Output of a DFT surrogate for real and hypothetical materials (not calculations)

Crystal	Functional	Remark	E_form [eV atom⁻¹]
amorphous Ga38Ge30Zn20Si12 oxide	ML-r2SCAN+rVV10	a learned potential made the glass	-2.0
amorphous Ti60Zr21Ir19 oxide	ML-r2SCAN+rVV10	a learned potential made the glass	-3.1
a-As–Te–Se (7 at.% As, 26 at.% Te and 67 at.% Se)	ML-r2SCAN+rVV10	a learned potential made the glass	0.1
a-Al0.42La0.37Hf0.21Ox	ML-r2SCAN+rVV10	a learned potential made the glass	-3.6
amorphous silicon zirconium oxide (Zr/(Si+Zr) = 0.16)	ML-r2SCAN+rVV10	a learned potential made the glass	-3.1
amorphous As32Ge30Te31Se7	ML-r2SCAN+rVV10	a learned potential made the glass	0.1
a-In–Sb–Te (15 at.% In, 5 at.% Sb and 80 at.% Te)	ML-r2SCAN+rVV10	a learned potential made the glass	-0.1
a-Nb–Ni–H (46 at.% Nb, 30 at.% Ni and 24 at.% H, 2.895 g/cc)	ML-r2SCAN+rVV10	a learned potential made the glass	0.1
a-Al0.57Pb0.29Zr0.14Ox	ML-r2SCAN+rVV10	a learned potential made the glass	-2.8
a-Mg–Hf–Ge–Se (23 at.% Mg, 10 at.% Hf, 37 at.% Ge and 30 at.% Se)	ML-r2SCAN+rVV10	a learned potential made the glass	-0.6
amorphous Mo56Si44 oxynitride with 42% N	ML-r2SCAN+rVV10	a learned potential made the glass	-1.8
a-Zr-Si-O-N (cation ratio Zr:Si = 95:5, N/(N+O) = 0.5)	ML-r2SCAN+rVV10	a learned potential made the glass	-2.6
amorphous indium tin zinc oxide (In0.57Sn0.27Zn0.16O1.555)	ML-r2SCAN+rVV10	a learned potential made the glass	-1.7
amorphous Sb25Ge12Sn38Se25	ML-r2SCAN+rVV10	a learned potential made the glass	0.0
amorphous aluminum indium boron oxide (In/(Al+In+B) = 0.37, B/(Al+In+B) = 0.03)	ML-r2SCAN+rVV10	a learned potential made the glass	-2.6
amorphous Fe–Al–B alloy (70 at.% Fe, 14 at.% Al and 16 at.% B)	ML-r2SCAN	a learned potential made the glass	0.0
a-Si0.46Lu0.39La0.15Ox	ML-r2SCAN+rVV10	a learned potential made the glass	-3.4
a-Si3B2 (2.364 g/cc)	ML-r2SCAN+rVV10	a learned potential made the glass	0.3
a-Si–N–O (82 at.% Si, 10 at.% N and 8 at.% O, 2.511 g/cc)	ML-r2SCAN+rVV10	a learned potential made the glass	-0.3
amorphous Ni–Fe–B alloy (76 at.% Ni, 9 at.% Fe and 15 at.% B)	ML-r2SCAN	a learned potential made the glass	0.0
amorphous Si14Se76Te10	ML-r2SCAN+rVV10	a learned potential made the glass	-0.1
a-Sn0.58Ga0.26Zn0.16Ox	ML-r2SCAN+rVV10	a learned potential made the glass	-1.8
amorphous W–Ta alloy (65 at.% W and 35 at.% Ta)	ML-r2SCAN	a learned potential made the glass	0.3
amorphous Ti65B25Si10 oxynitride with 36% N	ML-r2SCAN+rVV10	a learned potential made the glass	-2.4
a-Si-Hf-O-N (cation ratio Si:Hf = 69:31, N/(N+O) = 0.17)	ML-r2SCAN+rVV10	a learned potential made the glass	-2.8
a-Zr0.57Mg0.32Hf0.11Ox	ML-r2SCAN+rVV10	a learned potential made the glass	-3.5
a-TaZrTiOx (Ta:Zr:Ti = 83:11:6)	ML-r2SCAN+rVV10	a learned potential made the glass	-3.1
amorphous Ag70P19B11 oxide	ML-r2SCAN+rVV10	a learned potential made the glass	-1.4
amorphous magnesium-selenium (25 at.% Mg and 75 at.% Se)	ML-r2SCAN+rVV10	a learned potential made the glass	-0.5
a-Ta0.43Si0.32Ti0.25Ox	ML-r2SCAN+rVV10	a learned potential made the glass	-3.1
amorphous Ti–Hf–Zr alloy (54 at.% Ti, 24 at.% Hf and 22 at.% Zr)	ML-r2SCAN	a learned potential made the glass	0.1
a-Ge–Te–Se (35 at.% Ge, 48 at.% Te and 17 at.% Se)	ML-r2SCAN+rVV10	a learned potential made the glass	0.0